Surrogate-model predictions

{"compound": "hexagonal gallium(III) nitride", "system": "vacancy-Si pair (Vac_{N}–Si_{Ga})", "method": "estimated hybrid DFT (HSE06)", "pair binding energy (positive = bound) for Si_{Ga}• + Vac_{N}× ⇌ (Si_{Ga}–Vac_{N})• [eV]": -0.27}
{"compound": "silicon-I", "system": "complex formed by a vanadium interstitial defect and a C interstitial defect", "method": "surrogate hybrid DFT (HSE06)", "pair binding energy (positive = bound) for neutral defects [eV]": 2.29}